Estimates from a network trained on simulations (not simulated directly)

[ML-r²SCAN] Nb4Sc3Ba2B24C4 (space group P4/mmm): imaginary dielectric function ε2 (interband only) at 3 eV = 11.9
[ML-r²SCAN] Rh5Ir5Co2 (space group P-421m): imaginary dielectric function ε2 (interband only) at 3 eV = 18.4
[ML-r²SCAN] VRuNb (space group Pnma): imaginary dielectric function ε2 (interband only) at 3 eV = 28.3
[ML-r²SCAN] ScSi6Cu (space group Fm-3m): imaginary dielectric function ε2 (interband only) at 3 eV = 19.6
[ML-r²SCAN+rVV10] NbAgSiS4 (space group Pmma): imaginary dielectric function ε2 (interband only) at 3 eV = 5.14
[ML-r²SCAN+rVV10] RhAs2 (space group P-1): imaginary dielectric function ε2 (interband only) at 3 eV = 20.6
[ML-r²SCAN] SiNiPd11 (space group C2/m): imaginary dielectric function ε2 (interband only) at 3 eV = 11.0
[ML-r²SCAN] Ga5Mg3Hf25La2 (space group C2/m): imaginary dielectric function ε2 (interband only) at 3 eV = 14.1
[ML-r²SCAN] MgZn3Zr2 (space group P63/mmc): imaginary dielectric function ε2 (interband only) at 3 eV = 11.2
[ML-r²SCAN] GePd8Sb2 (space group Immm): imaginary dielectric function ε2 (interband only) at 3 eV = 10.1
[ML-r²SCAN] TiRu3Ag2 (space group P4/mmm): imaginary dielectric function ε2 (interband only) at 3 eV = 20.3
[ML-r²SCAN+rVV10] Pt3La4Te (space group Cmcm): imaginary dielectric function ε2 (interband only) at 3 eV = 11.2